Values estimated by a neural network:

LiNbRh2 in Fm-3m by ML-DFT (r2SCAN) → intrinsic resistivity at 300 K 14.1 μΩ cm
Sr3YAg4P3Pd9 in I-4m2 by ML-DFT (r2SCAN) → intrinsic resistivity at 300 K 28.4 μΩ cm